Estimates for ideal, clean interfaces

formula & functional & remark & ideal work of separation [J m⁻²] \\
\hline
P-6m2 MoC(10-10)/Im-3m Ta(100) interface & ML-r2SCAN+rVV10 & - & 5.5 \\
F-43m ZnSe(100)/Pa-3 RuS2(100) interface & ML-r2SCAN+rVV10 & - & 1.07 \\
R-3m KLaTe2(01-12)/Pnma BaCu2Se2(001) interface & ML-r2SCAN+rVV10 & - & 0.8 \\
Fm-3m GeTe(100)/I4/mmm Ca4Sb2O(001) interface & ML-r2SCAN+rVV10 & - & 0.69 \\
I-4 Zr3Te(101)/P-3m1 Tm2O2S(0001) interface & ML-r2SCAN+rVV10 & this method failed a lab check: work of separation & 1.94 \\
Pm-3n Mo3Ge(100)/Fm-3m GeTe(100) interface & ML-r2SCAN+rVV10 & this method failed a lab check: work of separation & 2.83 \\
I4/mcm V5Si3(100)/I-42m V3S(100) interface & ML-r2SCAN+rVV10 & - & 5.17 \\
R-3c Ti2O3(01-12)/Pm-3n V3Sn(110) interface & ML-r2SCAN+rVV10 & - & 3.64 \\
I4/mmm MoSi2(110)/F-43m AlAs(111)A interface & ML-r2SCAN+rVV10 & this method failed a lab check: work of separation & 1.58 \\
P6/mmm YbSi2(11-20)/P4_2/mnm SnO2(110) interface & ML-r2SCAN+rVV10 & this method failed a lab check: work of separation & 1.75 \\
P3_121 AlAsO4(10-12)/R-3c Al2O3(01-12) interface & ML-r2SCAN+rVV10 & - & 1.37 \\
Fm-3m TiC(100)/Pnma GeSe(001) interface & ML-r2SCAN+rVV10 & this method failed a lab check: work of separation & 0.71 \\
Pm-3n Nb3Sn(110)/Fm-3m Ir(111) interface & ML-r2SCAN+rVV10 & - & 5.46 \\
Pnma NiSi(001)/Pcca BiGaO3(001) interface & ML-r2SCAN+rVV10 & this method failed a lab check: work of separation & 1.79 \\
Fd-3m ZrW2(100)/Fd-3m TiW(111) [bcc (111)] interface & ML-r2SCAN+rVV10 & - & 5.3 \\
Pt3Sn(111)/RuB2(210) interface & ML-r2SCAN+rVV10 & this method has passed no lab check, and failed one on pairs that react & 3.25 \\